Every entry in this file is a machine-learned estimate of what the listed functional would return, not a calculated or measured result. Some random noise has been added.

The value we adopt for the surrogate r2SCAN relaxed work of separation (cost per unit area of detaching the film, with the impurity on the more favourable face) of Mg(0001) on rock salt-type LiF(110) with 2.6 atoms/nm² of Si trapped beneath the film (remark: not checked against measurements) is about 0.7 J/m².
With surrogate r2SCAN, the dopant segregation energy for an interstitial Li atom at the interface of amorphous Al2Hf2O7 on Si(001) (remark: an idealized interface; a learned potential made the glass) is -1.8 eV.
Method: surrogate HSE06; property: binding energy of the added interstitial; structure: a vacant site bordered by two Se in substitutional positions in Ge (Fd-3m) with the Mo_i defect attached (remark: all defects neutral); value: 2.0 eV.
Property: segregation energy (best interface site versus semiconductor bulk, negative values favour pile-up); system: the Al-on-Si substitution at the interface of Si(111) with an overlayer of Cd (remark: an idealized interface); surrogate r2SCAN value: -0.9 eV.
The surrogate r2SCAN prediction for the work of separation of Tl(0001) deposited over N at a dose of 1.3e15 cm^-2 on TaN(110) (rock salt structure) (remark: not checked against measurements) is 0.2 J/m².
As for the Cu interstitial at the buried interface of amorphous Ga0.9Al0.1O1.5-covered Si(001) (remark: an idealized interface; a learned potential made the glass), the segregation energy (negative when the best interface site is more stable than a site inside the semiconductor) with surrogate r2SCAN comes out at 0.0 eV.
If you need the interstitial detachment energy (cost of moving the added interstitial far from the cluster, all species neutral) for the Au_i defect added to the Ga2V complex in germanium, surrogate HSE06 gives 4.7 eV.
The entry for a complex of the Ca_Si substitutional defect and a single Cu atom replacing Si at nearest-neighbour separation in SiGe (F-43m) records the surrogate HSE06 complex binding energy (sum of the two neutral formation energies minus that of the neutral pair) as 0.7 eV.
Note that the surrogate HSE06 binding energy for interstitial Ru in the first coordination shell of Re at a site normally held by Al in θ-Al2O3 (remark: all defects neutral) is about 2.4 eV.
Next is In(101)/sinoite-type Si2N2O(010) with an amount of B equivalent to 0.56 ML between film and substrate (remark: not checked against measurements), where surrogate r2SCAN puts the work of separation at 0.6 J/m2.
The surrogate HSE06 result for the binding energy of a single Zn adatom and an added B atom on top of the layer side by side in monolayer WSe2 (remark: all defects neutral) is 1.3 eV.
For the nearest-neighbour pair of one Ti atom in an interstitial position and Cu at an interstitial site in ZrO2, surrogate HSE06 gives the neutral-pair binding energy as 0.2 eV.
For SiGe containing Cu at an interstitial site and the Fe interstitial as nearest neighbours, we find the surrogate HSE06 binding energy (neutral pair relative to its separate neutral parts, positive if bound) to be 0.6 eV.
This section concerns a defect pair in germanium with substitutional Ba on the Ge site next to Ni on the Ge sublattice, whose neutral-pair binding energy in surrogate HSE06 is 1.7 eV.
